Machine-learning estimates, not calculations

| Crystal | Space group | Case | Functional | Remark | Result |
|---|---|---|---|---|---|
| wurtzite GaN | - | nearest-neighbor pair of a Nb atom occupying a Ga site and B substituting for Ga | ML-HSE06 | shallow levels aren't counted | +1/0 thermodynamic level below the CBM 0.55 eV |
| α-quartz SiO2 | - | lithium in place of one silicon atom beside calcium replacing a silicon atom | estimated HSE06 | shallow levels aren't counted | transition level for +1/0 relative to the VBM 1.61 eV |
| zinc-blende GaP | - | interstitial C atom as a nearest neighbour of substitutional In on the Ga site | ML-estimated HSE06 | shallow levels aren't counted | transition level for -1/-2 relative to the VBM 1.82 eV |
| zinc-blende AlAs | F-43m | Fe_Al substitutional defect immediately neighbouring a single Zn atom replacing Al | ML-estimated HSE06 | - | energy gain upon Fe_Al(0) + Zn_Al(-1) → Fe_Al–Zn_Al(-1) 0.06 eV |
| monoclinic ZrO2 | - | single Ba atom replacing Zr next to substitutional Ti on the Zr site | ML-estimated HSE06 | shallow levels aren't counted | energy of the -2/-3 transition above the valence band top 4.38 eV |
| diamond cubic Si | Fd-3m | Ag on Si's site next to interstitial vanadium (V, which isn't a vacancy) | ML-predicted HSE06 | - | binding energy of the complex (energy released on pairing) for Ag_Si× + vanadiumᵢ•• ⇌ (Ag_Si–vanadiumᵢ)•• 1.06 eV |
| zinc-blende ZnTe | - | Sc at a Zn site paired with Ti substituting for Zn | surrogate HSE06 | shallow levels aren't counted | +3/+2 thermodynamic level below the CBM 2.13 eV |
| diamond-cubic Ge | Fd-3m | vacancy left by a missing Ge atom directly beside an extra N atom between lattice sites | estimated HSE06 | shallow levels aren't counted | ε(+1/0) referenced to the valence band edge 0.04 eV |
| sinoite (Si2N2O) | - | nearest-neighbor pair of a Nb_Si substitution and Cl on the O site | surrogate HSE06 | shallow levels aren't counted | 0/-2 charge-state transition energy above the VBM 5.4 eV |
| wurtzite ZnO | - | Au in interstitial configuration, q = +3 | ML-estimated r2SCAN | - | diffusion barrier 1.26 eV |
| β-Ga2O3 | - | Ag_Ga-Fe_Ga complex | estimated HSE06 | - | neutral complex dissociation energy 0.24 eV |
| rutile GeO2 | - | one Sb atom in place of a host Ge atom adjacent to Fe substituting for Ge | estimated HSE06 | - | neutral binding energy 2.91 eV |